Surrogate-model predictions

zinc-blende GaAs (F-43m), C on As's site next to Fe on Ga's site by estimated HSE06 -> complex binding energy for C<sub>As</sub> (q = -1) + Fe<sub>Ga</sub> (q = -1) -> (C<sub>As</sub>–Fe<sub>Ga</sub>) (q = -2) (positive if bound) -0.43 eV
rutile GeO<sub>2</sub> (#136), Ga<sub>Ge</sub>–Mn<sub>i</sub> by ML-estimated HSE06 -> complex binding energy for Fermi level in the middle of the gap (positive if bound) 1.14 eV
4H-SiC, P<sub>C</sub>–Sb<sub>Si</sub> by surrogate HSE06 -> complex binding energy for P<sub>C</sub> (q = +1) + Sb<sub>Si</sub> (q = +1) + 2 e⁻ -> (P<sub>C</sub>–Sb<sub>Si</sub>) (q = 0) (positive if bound) 0.18 eV
wurtzite AlN (#186), In<sub>Al</sub>–Co<sub>i</sub> by ML-HSE06 -> complex binding energy for In<sub>Al</sub> (q = 0) + Co<sub>i</sub> (q = +3) -> (In<sub>Al</sub>–Co<sub>i</sub>) (q = +3) (positive if bound) -0.03 eV